ML-HSE06 + spin-orbit coupling gives In0.75Al0.25P0.5Sb0.5/InAs on AlAs(110) (remark: this method failed a lab check) a CBO (second layer − the first layer) of -0.39 eV.
ML-DFT-r2SCAN predicts that a neutral Cr vacancy in V2CrIn2OsPt2 in P1 (Cr-rich) has a ΔEf of 0.98 eV.
ML-r²SCAN and r²SCAN+rVV10 gives Zn(OH)Cl in P6_3mc a static εr of 7.5.
ML-DFT-r2SCAN predicts that Na3LaSb2O6 in P-3m1 (at 300 K) has a κL (isotopically pure) of 2.29 W m-1 K-1.
ML-r²SCAN+rVV10 with HSE06 band edges gives interstitial Ni in MgHg3Se4 in P-43m (in the growth that favours it most) (remark: further charges may be stable) a ΔHf (EF = E_VBM + Eg/2) of 0.70 eV.
ML-DFT-PBEsol predicts that CrIrO4 in Pmmn has an electron-phonon resistivity at 300 K of 35.1 μΩ-cm.
ML-r²SCAN with HSE06 band edges predicts that a N(P) center in iron diphosphide in Pnnm (remark: further charges may be stable) has a transition level ε(+1/0) measured from the VBM of 0.73 eV.
ML-r²SCAN+rVV10 predicts that bilayer LiIO2 (remark: this method failed a lab check) has a work of separation W_sep of 0.415 J/m².